Values estimated by a neural network for known or invented materials

Formula  Functional  Remark  Separation work [J/m2]
ThH2-type Pt₂Si(112) with a RuAl(110) overlayer  ML-r²SCAN+rVV10  this method failed a lab check  3.7
Mo(110) on SnO2(100) (rutile structure)  ML-r²SCAN+rVV10  this method failed a lab check  3.6
TiSi₂(010) (C54 type) with a Cu(111) overlayer  ML-r²SCAN+rVV10  this method failed a lab check  3.1
Os(0001) on Hf-ended HfB2(0001) (aluminium diboride structure)  ML-r²SCAN+rVV10  this method failed a lab check  5.9